* amorphous Zn0.64Sn0.16Al0.13W0.07O1.36: ML-r²SCAN+rVV10 (remark: a learned potential made the glass) elastic modulus 102 GPa
* amorphous Al0.83Zr0.17Ox: ML-r²SCAN+rVV10 (remark: a learned potential made the glass) elastic modulus 155 GPa
* amorphous La0.38Ti0.29Ge0.24Si0.09O1.81: ML-r²SCAN+rVV10 (remark: a learned potential made the glass) elastic modulus 84 GPa
* amorphous hafnium silicon zirconium oxynitride (Hf0.71Si0.18Zr0.11O1.31N0.46): ML-r²SCAN+rVV10 (remark: a learned potential made the glass) elastic modulus 147 GPa
* amorphous Si0.61Ge0.21Ga0.1Nb0.08O1.99: ML-r²SCAN+rVV10 (remark: a learned potential made the glass) elastic modulus 57 GPa
* amorphous Al0.85Nb0.09La0.06Ox: ML-r²SCAN+rVV10 (remark: a learned potential made the glass) elastic modulus 144 GPa
* amorphous Ta0.45Ti0.24Mg0.19Nb0.12O2.1: ML-r²SCAN+rVV10 (remark: a learned potential made the glass) elastic modulus 100 GPa
* amorphous Ta0.45Ti0.41Zr0.14O2.23: ML-r²SCAN+rVV10 (remark: a learned potential made the glass) elastic modulus 106 GPa
* amorphous Te0.58Se0.25Ge0.17: ML-r²SCAN+rVV10 (remark: a learned potential made the glass) elastic modulus 17.6 GPa
* amorphous Zn0.85In0.08Si0.07Ox: ML-r²SCAN+rVV10 (remark: a learned potential made the glass) elastic modulus 90 GPa
* amorphous As39Ge20Se41: ML-r²SCAN+rVV10 (remark: a learned potential made the glass) elastic modulus 21.5 GPa
* amorphous Se0.63Ga0.24In0.13: ML-r²SCAN+rVV10 (remark: a learned potential made the glass) elastic modulus 32.5 GPa
* amorphous B0.63Zn0.32Al0.05O1.34: ML-r²SCAN+rVV10 (remark: a learned potential made the glass) elastic modulus 61 GPa
* amorphous Te0.5Sb0.19S0.18Ta0.13: ML-r²SCAN+rVV10 (remark: a learned potential made the glass) elastic modulus 23.7 GPa
* amorphous Ga50Se16S34: ML-r²SCAN+rVV10 (remark: a learned potential made the glass) elastic modulus 55 GPa
* amorphous B4H (mass density 2.153 g cm⁻³): ML-r²SCAN+rVV10 (remark: a learned potential made the glass) elastic modulus 283 GPa